ML-r2SCAN+U gives Mn3Ti5O16 in P212121, orthorhombic a valence-band hole effective mass of 13.3 m0.

ML-r²SCAN gives EuCdB5O10 in P21/c a valence-band hole effective mass of 13.5 m0.

ML-r2SCAN+rVV10 predicts that ordered Sr7Bi2Se7.5S2.5 in Pm-3, cubic has a valence-band hole effective mass of 1.56 m0.

ML-r²SCAN predicts that SrMgAsF in P4/nmm, tetragonal has a valence-band hole effective mass of 0.76 m0.

ML-r2SCAN+rVV10 predicts that Ge4H8NO in P21212 has a valence-band hole effective mass of 2.21 m0.

ML-r²SCAN predicts that BiSbSe3 in P21/c, monoclinic has a valence-band hole effective mass of 0.81 m0.

ML-r2SCAN+rVV10 predicts that C8H11Br3Ti in P-1, triclinic has a valence-band hole effective mass of 5.0 m0.

ML-r2SCAN+rVV10 gives C10H20Br3NbO2 in P-1, triclinic a valence-band hole effective mass of 12.1 m0.

ML-r2SCAN+rVV10 predicts that CaAl2C3 in C2/m, monoclinic has a valence-band hole effective mass of 0.69 m0.

ML-r²SCAN predicts that RbCa2AtO6 in R-3, rhombohedral has a valence-band hole effective mass of 5.6 m0.

ML-r2SCAN+rVV10 gives C24H24I6N12O2 in P-1, triclinic a valence-band hole effective mass of 4.1 m0.

ML-r²SCAN gives Zr2TiVZn5N9 in P-6m2 a valence-band hole effective mass of 0.88 m0.

ML-r2SCAN+rVV10 predicts that Si5H3NO3S in Pna21, orthorhombic has a valence-band hole effective mass of 1.88 m0.

ML-r2SCAN+rVV10 predicts that C16H20F2Si4O4 in C2 has a valence-band hole effective mass of 6.9 m0.

ML-r²SCAN gives Rb2GeAs4O13 in Cc, monoclinic a valence-band hole effective mass of 8.9 m0.

ML-r2SCAN+U gives LuMnFeO5 in Pbam, orthorhombic a valence-band hole effective mass of 3.13 m0.